Learned estimates of DFT results for possibly hypothetical materials:

(101)-oriented Li₁₄V₇Ga₂Cu₇Se₁₄S₁₇ surface (Cmm2, no. 35); ML-r²SCAN+rVV10; specific surface energy 0.46 J/m^2
amorphous (Al₂O₃)₀.₆₂₂(La₂O₃)₀.₁₈(ZrO₂)₀.₁₉₈; ML-r²SCAN+rVV10 (remark: a learned potential made the glass); Young modulus 121 GPa
(131)-oriented SrMg₃In₂ surface (C2/m, no. 12); ML-BEEF-vdW, on RPBE's structures; adsorption energy ΔE_ads of OH calculated with the BEEF-vdW functional -1.78 eV
CuAgBi₂S₂F₄ (Cmcm, no. 63); ML-HSE06 hybrid DFT; clamped-ion dielectric permittivity ε(∞) 5.77
Sc₂FeCo (I4/mmm, no. 139); ML-r2SCAN meta-GGA; predicted energy gap 0.00 eV
Mo2B on Ga2AsP(001); ML-r²SCAN with HSE06 band edges (remark: this method failed a lab check); electron Schottky barrier 1.00 eV
(001)-oriented NaTaN₂ surface (P4/nmm, no. 129); ML-r²SCAN+rVV10; valence band maximum below the vacuum level 3.25 eV
CoAl(110) bonded to α-cristobalite-type SiO₂(111); ML-r²SCAN+rVV10 with HSE06 band edges; electron Schottky barrier 4.55 eV
Fd-3m MgIn2S4(100) on P-3m1 Pr2O2S(01-11); ML-r²SCAN+rVV10 (remark: this method failed a lab check); ideal work of separation 0.67 J/m^2
Yb₂ZnS₄ (Fd3̄m, no. 227); ML-HSE06 hybrid DFT; predicted energy gap 1.57 eV
KLuBeS₃ (Cmcm, no. 63), nickel-for-beryllium substitution; an ML model of the study of a defect (r²SCAN, against HSE06's band edges) (remark: further charges may be stable); defect formation energy (DFE) with EF at the center of the band gap, under defect-favoring growth conditions 0.27 eV
(1̄12)-oriented KNa(O₂)₃ surface (P1̄, no. 2); ML-r2SCAN meta-GGA; valence band maximum below the vacuum level 4.95 eV
FeCo₅Y₂As₂ (I4/mmm, no. 139); ML-r2SCAN meta-GGA; predicted energy gap 0.00 eV
Ca₃SO₆ (P2₁/c, no. 14), calcium vacancy diffusion, ion charge: 2, path: the easiest; ML-r²SCAN on a learned potential's paths; migration energy barrier 1.24 eV
Sm2AlGe3 (Pnma); ML-r2SCAN meta-GGA (remark: 4f levels left out); predicted energy gap 0.00 eV
PbSn2S5 (Cmcm), (130) surface, from the bulk band edges; ML-r²SCAN+rVV10; valence band maximum below the vacuum level 5.86 eV
Ag₄SiO₄(101) covered by TiC(100); ML-r²SCAN+rVV10 (remark: this method failed a lab check); ideal work of separation 1.69 J/m^2
V2NPt2 (Pnnm); ML-r2SCAN meta-GGA; predicted energy gap 0.00 eV
Ca₄Ru₂Au₉ (P4̄m2, no. 115), neutral vacancy on the gold sublattice, Au-rich; ML-r2SCAN meta-GGA; ΔEf 0.71 eV
Sc₄Ga₃Cu₃Ge₂Rh (Cmmm, no. 65); ML-r2SCAN meta-GGA; plasma frequency 3.13 eV
amorphous (SiO₂)₀.₄₁₂(ZrO₂)₀.₃₇₆(Ta₂O₅)₀.₁₇(Y₂O₃)₀.₀₄₂; ML-r²SCAN with HSE06's shift (remark: a learned potential made the glass; this method failed a lab check); predicted optical band gap Eg from the Tauc plot 5.14 eV
AcSnSbMoRh (P4/nmm, no. 129); ML-r2SCAN meta-GGA; predicted energy gap 0.00 eV
La₉Y₄GaAs₁₀ (Cmm2, no. 35); ML-r²SCAN+rVV10; heat of formation -1.59 eV per atom
MnTa₄O₁₂ (P1, no. 1); ML-r²SCAN+U; bulk elastic modulus 122 GPa
amorphous SiO₂/HfO₂ with a mixed-oxide dipole layer (50% Be, 50% Ho, 10.9×10¹⁴ cations/cm²); ML-r2SCAN meta-GGA (remark: a learned potential made the glass; this method failed a lab check; the HfO2 is largely crystalline); Vt shift -0.183 V
Ga(010) bonded to B₂O₃(011̄1); ML-r²SCAN+rVV10 with HSE06 band edges; electron Schottky barrier 3.46 eV
(112̄)-oriented LaSi₃As₅ surface (P2₁, no. 4); ML-r2SCAN meta-GGA; specific surface energy 0.66 J/m^2
Nd₃GeTe₂ (Fddd, no. 70); ML-HSE06 hybrid DFT (remark: 4f levels left out); predicted energy gap 0.00 eV
amorphous (MgO)₀.₆₉₃(Bi₂O₃)₀.₃₀₇; ML-r²SCAN+rVV10 (remark: a learned potential made the glass); formation energy E_f -2.03 eV per atom
AlGaSb₂(001) with a La₄Rh₃ overlayer; ML-r2SCAN meta-GGA; specific interfacial energy -0.89 J/m^2
CoSi₂(110)/monolayer WSi₂N₄; ML-r²SCAN+rVV10 with HSE06 band edges (remark: this method failed a lab check); electron Schottky barrier 1.78 eV
Zr2CO (I41/amd), (101) surface; ML-r2SCAN meta-GGA; specific surface energy 1.89 J/m^2